Surrogate-model predictions

Within ML-HSE06, a pair made of interstitial F and interstitial N in diamond (C) is found to have an association energy for Fᵢ¹⁻ + Nᵢ¹⁻ → (Fᵢ-Nᵢ)²⁻ (energy cost of separating the pair) of 0.14 eV.
Within surrogate HSE06, a pair made of a vacant B site and interstitial Li in c-BN is found to have an association energy for Va_B⁰ + Liᵢ¹⁺ → (Va_B-Liᵢ)¹⁺ (energy cost of separating the pair) of 1.97 eV.
Within ML-estimated HSE06, a pair made of a substitutional F impurity at the C site and interstitial Cu in 4H-SiC [P6₃mc] is found to have an association energy for F_C³⁺ + Cuᵢ¹⁺ → (F_C-Cuᵢ)⁴⁺ (energy cost of separating the pair) of -1.1 eV.
Within ML-estimated HSE06, a pair made of a substitutional Br impurity at the Te site and a substitutional P impurity at the Te site in ZnTe is found to have an association energy for Fermi energy at the valence band edge (energy cost of separating the pair) of 0.4 eV.
Within surrogate HSE06, a pair made of a substitutional Sn impurity at the Ga site and interstitial Cu in GaP is found to have an association energy for neutral pair from neutral constituents (energy cost of separating the pair) of 1.06 eV.
Sb on Zr's site next to interstitial K in monoclinic ZrO2 [P21/c] was studied in ML-predicted HSE06, where its association energy for Sb_Zr¹⁻ + Kᵢ¹⁺ → (Sb_Zr-Kᵢ)⁰ (energy cost of separating the pair) equals 0.44 eV.
A pair made of a substitutional Ba impurity at the Hf site and a substitutional La impurity at the Hf site in m-HfO₂ was studied in ML-predicted HSE06, where its association energy for Ba_Hf⁰ + La_Hf¹⁻ → (Ba_Hf-La_Hf)¹⁻ (energy cost of separating the pair) equals 0.5 eV.
A pair made of a substitutional Mg impurity at the Ti site and a substitutional S impurity at the O site in tetragonal TiSrO₃ [I4/mcm] was studied in surrogate HSE06, where its association energy for Mg_Ti²⁻ + S_O²⁺ → (Mg_Ti-S_O)⁰ (energy cost of separating the pair) equals 0.44 eV.